Approximate values: calculated results with some random noise added.

For the E_mig for 3D diffusion for interstitial Zr diffusion in anatase titanium dioxide (I4₁/amd, 4+ charge state), the approximate r2SCAN meta-GGA value is 2.2 eV.
Approximate r2SCAN meta-GGA 2D migration barrier in the (0 0 1) plane for vacancy-mediated S diffusion on the O sublattice in wurtzite zinc oxide (P6₃mc, neutral charge state) (remark: In r2SCAN, at the highest saddle, a mostly filled level lies 0.18 eV above the host's conduction edge, so with that method's gap the defect may not hold this charge there): 2.52 eV.
Here the E_mig for 3D diffusion for interstitial Ag diffusion in anatase titanium dioxide (I4₁/amd, 2+ charge state, unpaired electrons: 1) is given by approximate r2SCAN meta-GGA as 1.18 eV.
We report the approximate r2SCAN meta-GGA migration barrier Em in the [0 1 0] direction for interstitial Pd diffusion in orthorhombic yttrium fluoride (Pnma, 2+ charge state, unpaired electrons: 2) (remark: If the spin changes on the way, to 0 unpaired electrons, the barrier in HSE06 could be as low as 1.63 eV) as 1.62 eV.
The value we adopt for the approximate r2SCAN meta-GGA E_mig for 3D diffusion of interstitial Zn diffusion in rhombohedral lanthanum aluminate (R-3c, 2+ charge state) is 1.07 eV.
Modelling Br migration by the interstitial mechanism in HfO2 (P21/c, monoclinic, charge -1) (remark: The r2SCAN search in 240 sites also met a path whose top is at only about 1.2 eV) with approximate HSE06 hybrid DFT, one finds that the 2D migration barrier in the (1 0 0) plane is about 1.64 eV.
In approximate r2SCAN meta-GGA, the migration barrier Em in the [0 0 1] direction associated with Ni migration by the interstitial mechanism in HfO2 (Pca21, polar orthorhombic, charge 0) is 1.2 eV.
The approximate r2SCAN meta-GGA functional places the E_mig for 3D diffusion for interstitial Mn diffusion in zinc blende aluminum arsenide (F-43m, 2+ charge state, unpaired electrons: 5) at 0.63 eV.
Here the 2D migration barrier in the (0 0 1) plane for Si migration by the interstitial mechanism in InGaAs2 (P-4m2, ordered zinc-blende, charge +2) is given by approximate HSE06 hybrid DFT as 0.91 eV.
We report the approximate r2SCAN meta-GGA E_mig for 3D diffusion for Mn migration by the vacancy mechanism in Ag (Fm-3m, fcc, on Ag's site, paired with a vacancy of Ag) as about 0.36 eV.
Q: What is the approximate r2SCAN meta-GGA migration barrier Em in the [0 0 1] direction for interstitial Cr diffusion in α-quartz silica (P3₂21, neutral charge state, unpaired electrons: 4)? A: about 1.12 eV.
At the approximate r2SCAN meta-GGA level, the E_mig for 3D diffusion for interstitial Pt diffusion in corundum alumina (R-3c, 2+ charge state, unpaired electrons: 2) (remark: If the spin changes on the way, to 0 unpaired electrons, the barrier in r2SCAN could be as low as 1.50 eV; If the spin changes on the way, to 0 unpaired electrons, the barrier in HSE06 could be as low as 1.47 eV) is 2.57 eV.
Within approximate r2SCAN meta-GGA, the 2D migration barrier in the (0 0 1) plane for interstitial Hf diffusion in bulk 2H-tungsten disulfide (P6₃/mmc, neutral charge state) (remark: In r2SCAN a form with the displaced host atom further from the guest, or the host further rearranged, lies up to 0.2 eV below the lowest compact form; If the spin changes on the way, to 2 unpaired electrons, the barrier in r2SCAN could be as low as 0.64 eV; If the spin changes on the way, to 2 unpaired electrons, the barrier in HSE06 could be as low as 0.69 eV) comes to 1.31 eV.
Density functional theory with approximate HSE06 hybrid DFT puts the migration barrier Em in the [0 0 1] direction for interstitial Ag diffusion in zircon-type hafnium silicate (I4₁/amd, neutral charge state, unpaired electrons: 1) at about 0.32 eV.
If you need the E_mig for 3D diffusion for vacancy-mediated Be diffusion on the Zn sublattice in zinc blende ZnTe (F-43m, 2- charge state), approximate r2SCAN meta-GGA gives about 1.62 eV.
Approximate r2SCAN meta-GGA puts the migration barrier Em in the [0 0 1] direction for interstitial Mn diffusion in orthorhombic disilicon dinitride oxide (Cmc2₁, 2+ charge state, unpaired electrons: 5) at about 0.4 eV.
For C migration by the interstitial mechanism in TaN (P-6m2, WC-type), approximate r2SCAN meta-GGA gives the E_mig for 3D diffusion as 2.8 eV.
